Properties predicted by machine learning for known or invented materials (not simulated directly)

When KInTe2 (100) (I4/mcm) covered by CdSe (10-10) (P63mc) is calculated with ML-r2SCAN+rVV10 with HSE06 band edges, the valence band step from the substrate to the film is -0.1 eV.
When a neutral missing O atom (v_O) in OGa3 (P42/mnm) (O-rich conditions) is calculated with ML-DFT-r2SCAN, the formation enthalpy is 3.6 eV.
We ran ML-r2SCAN+rVV10 on amorphous MgO-HfO2 (molar ratio 93:7) (remark: a learned potential made the glass) and found that its ΔE_f is -2.9 eV per atom.
When RbH2PO4 (Fdd2) is calculated with ML-DFT-r2SCAN, the shear elastic modulus is 14 GPa.
We ran ML-DFT-r2SCAN on the (10-11) surface of Zr2Si8Pd5Rh3 (R-3m) and found that its work function is 4.6 eV.
When amorphous Zr0.9Lu0.1O1.95 on monolayer WSe2 is calculated with ML-r2SCAN with hybrid band edges (remark: a learned potential made the glass; this method failed a lab check), the conduction band offset (barrier for electrons) is 1.2 eV.
We ran ML-r2SCAN+rVV10 on a two-layer LiAlP2S6 slab (remark: this method failed a lab check) and found that its separation energy per unit area is 0.23 J/m².
We ran ML-r2SCAN+rVV10 with HSE06 band edges on ML MoSe2 supported on Ag (110) (remark: this method failed a lab check) and found that its barrier height Φ_Bn is 0.4 eV.
We ran ML-r2SCAN+rVV10 with HSE06 band edges on ZnWO4 (110) (P2/c) covered by InAs (110) (F-43m) and found that its valence band step from the substrate to the film is 3.2 eV.
We ran ML-r2SCAN+rVV10 on Na6Hg3Ge3Se4S8 (Pmn21) (temperature: 300) and found that its lattice contribution to the thermal conductivity at 300 K (directional average, single isotope per element, r2SCAN + BTE) is 0.4 W/m·K.
When a (0001) slab of CaGaGeH (P3m1) (from the bulk band edges) is calculated with ML-DFT-HSE06, the valence band maximum below the vacuum level is 2.6 eV.
When amorphous Se50Ge34As10Si6 is calculated with ML-DFT-r2SCAN (remark: a learned potential made the glass), the zero-frequency dielectric constant is 14.
When the (100) surface of Zn3O2Te (Cmc21) (from the bulk band edges) is calculated with ML-DFT-HSE06, the valence band maximum below the vacuum level is 5.9 eV.
When Cu8PdPtAu6 (Pmma) is calculated with ML-DFT-r2SCAN, the ħω_p is 6.3 eV.
We ran ML-DFT-r2SCAN on a crystalline Mo3WN4 gate electrode on a-Al2O3, with 7 interfacial O atoms per nm² (remark: a learned potential made the glass; this method failed a lab check) and found that its eWF is 5.8 eV.
We ran ML-r2SCAN with HSE06 band edges on VN/3C-SiC (110) (remark: this method failed a lab check) and found that its barrier height Φ_Bn is 0.7 eV.
When TaN (10-10) (P-6m2)/SrTiO3 (110) (Pm-3m) is calculated with ML-r2SCAN+rVV10 with HSE06 band edges (remark: this method failed a lab check), the barrier height Φ_Bn is 0.2 eV.
We ran ML-DFT-r2SCAN on a (111) slab of Pt2AuTi (P4/mbm) and found that its work function is 4.7 eV.
When AlReB4 (Cmmm) is calculated with ML-DFT-r2SCAN, the shear elastic modulus is 185 GPa.
We ran ML-DFT-r2SCAN on a neutral missing Zn atom (v_Zn) in LaZn7Al5 (P-1) (Zn-rich conditions) and found that its formation enthalpy is 0.2 eV.
We ran ML-r2SCAN+rVV10 on a two-layer Bi2SeO2 slab (remark: this method failed a lab check) and found that its separation energy per unit area is 0.38 J/m².
We ran ML-r2SCAN+rVV10 with HSE06 band edges on BaCu4S3 (010) (Cmcm) covered by In2O3 (110) (Ia-3) and found that its valence band step from the substrate to the film is -2.4 eV.
When Pr3NbO4I6 (P63/m) is calculated with ML-r2SCAN+rVV10 and PBEsol+U, the static dielectric constant ε_0 is 13.
We ran ML-r2SCAN, quasi-harmonic to first order on Zr2Ru5SnB2 (P4/mbm) and found that its direction-averaged linear expansion coefficient α_L(300 K) computed with the r2SCAN functional is 7 ppm/°C.